Values estimated by a neural network for known or invented materials (not first-principles results):

Within ML-r2SCAN, KBiP₄O₁₂ (P2₁/c, no. 14) is found to have a me* of 2.76 m_0. Within ML-LDA, Mg₃Ir₄Rh (311) (P4/mmm, no. 123) is found to have an E_surf of 2.23 J m-2. Li on the Sr site (Li_Sr) in LiSr₂AlTe₄ (I4̄2m, no. 121) was studied in an ML model of the study of a defect (r²SCAN, against HSE06's band edges, with one trapped carrier's self-interaction removed) (remark: further charges may be stable), where its ΔHf of the defect at EF = E_VBM + Eg/2 in its most favorable growth limit equals 0.20 eV. Within ML-r2SCAN, Lu₅Pd₂Au (100) (P4/ncc, no. 130) is found to have a ΔE_NH₃* (r2SCAN) of -1.12 eV. Si as a dilute alloying solute in Ni (Fm3̄m, no. 225) was studied in ML-r2SCAN, where its ΔH_sol (elemental solute reference) equals -1.53 eV. Ti₃Fe₅Ge₂ (R3̄m, no. 166) was studied in ML-LAK, where its ΔHf equals -0.36 eV atom⁻¹. Si0.28125Ge0.71875/MgS0.625Se0.375 on Ge(110) was studied in ML-HSE06 with spin–orbit coupling (remark: this method failed a lab check), where its ΔEv (Si₀.₂₈₁₂₅Ge₀.₇₁₈₇₅ relative to MgS₀.₆₂₅Se₀.₃₇₅) equals 2.46 eV. Fr₂LiYbCl₆ (Pnnm, no. 58) was studied in ML-r²SCAN+rVV10, where its predicted energy gap equals 0.50 eV. NNb2C2 (Immm) was studied in ML-r2SCAN, where its intrinsic resistivity at 300 K equals 26.5 μΩ cm. Within ML-r²SCAN+rVV10, Mg₂CdTe₂Se (Cmc2₁, no. 36) is found to have an elastic shear modulus of 13.8 GPa. Within ML-HSE06 with spin–orbit coupling, In₀.₃₇₅Ga₀.₆₂₅As₀.₄₃₇₅Sb₀.₅₆₂₅/Al₀.₉₃₇₅In₀.₀₆₂₅As, strained to CdSe₀.₆₈₇₅Te₀.₃₁₂₅ (110) (remark: this method failed a lab check) is found to have a ΔEc (In₀.₀₆₂₅Al₀.₉₃₇₅As relative to In₀.₃₇₅Ga₀.₆₂₅As₀.₄₃₇₅Sb₀.₅₆₂₅) of 0.41 eV. Within ML-r²SCAN+rVV10, Sb₃Al (P4̄m2, no. 115) is found to have a ΔHf of -0.03 eV atom⁻¹. Within ML-r²SCAN+rVV10, AlCuBiSb (Amm2, no. 38) is found to have a ΔHf of 0.04 eV atom⁻¹. Cs₂LaBiO₄ (P2/m, no. 10) was studied in ML-r2SCAN, where its predicted energy gap equals 2.10 eV. Within ML-r2SCAN, HfCoCu (Cmcm, no. 63) is found to have a ΔHf of -0.22 eV atom⁻¹. P21/m ZrTe3(10-1) on R-3 ZnPdF6(01-12) was studied in ML-r²SCAN+rVV10 with HSE06 band edges (remark: this method failed a lab check), where its Schottky barrier to the conduction band equals 0.52 eV.